Estimated by a model fitted to DFT

crystal & theory & remark & W$_{sep}$ [J m-2] \\
\hline
hexagonal HfB$_2$(11-20) on top of tetragonal CdGeAs$_2$(110) & estimated r2SCAN+rVV10 & this method failed a lab check: work of separation & 2.2 \\
interface between Sb(0001) and NiSi$_2$(111) & estimated r2SCAN+rVV10 & this method has passed no lab check, and failed one on pairs that react & 0.7 \\
tetragonal Dy$_2$O$_2$Te(102) on top of rhombohedral KLuS$_2$(10-11) & estimated r2SCAN+rVV10 & - & 0.6 \\
hexagonal Mg(10-11) on top of B$_{27}$-TiB(001) & estimated r2SCAN+rVV10 & - & 3 \\
trigonal SrMg$_2$As$_2$(10-11) on top of trigonal Hf$_2$N$_2$S(01-11) & estimated r2SCAN+rVV10 & - & 0.8 \\
I4/mmm In(001) on Ibam Ba2ZnAs2(010) & estimated r2SCAN+rVV10 & this method failed a lab check: work of separation & 0.8 \\
Chevrel-phase Mo$_3$Te$_4$(10-11) on top of hexagonal Ti$_3$Se$_4$(10-10) & estimated r2SCAN+rVV10 & - & 1.1 \\
marcasite-type NiSb$_2$(010) on top of tetragonal NbAs(001) & estimated r2SCAN+rVV10 & - & 2.7 \\
cubic NbN(100) on top of cubic LuRh$_2$(110) & estimated r2SCAN+rVV10 & - & 2.9 \\
tetragonal Ti$_5$Se$_4$(100) on top of cubic RbAu(110) & estimated r2SCAN+rVV10 & this method failed a lab check: work of separation & 0.6 \\
Pm-3m SrHg(110) on Pnma CaSnO3(100) & estimated r2SCAN+rVV10 & this method failed a lab check: work of separation & 2 \\
cubic Si(110) on top of cubic RbI(110) & estimated r2SCAN+rVV10 & - & 0.4 \\
D88 Ti$_5$Si$_3$(10-10) on top of orthorhombic ScGe(111) & estimated r2SCAN+rVV10 & - & 2.8 \\
AuCu3-type TmIn$_3$(111) on top of NaCl-type NdSb(100) & estimated r2SCAN+rVV10 & - & 1.1 \\
orthorhombic IrSi(011) on top of trigonal CaSb$_2$O$_6$(10-11) & estimated r2SCAN+rVV10 & this method failed a lab check: work of separation & 2.3 \\
Pnma Co2Si(001) on R-3m Sb(0001) & estimated r2SCAN+rVV10 & - & 1.8 \\